# ML-estimated lattice constant a of Mn2Fe2O7 (Fd-3m): 9.2 Å
cesium hexafluorostannate (Cs2SnF6) has an ML-estimated refractive index of approximately 1.45.
SnGePdS4 has an ML-estimated fundamental gap that is 2.17 eV.
If I recall correctly, Ca2Ta2VO8 [C2/c] has an ML-estimated highest optical phonon frequency of 796 cm⁻¹.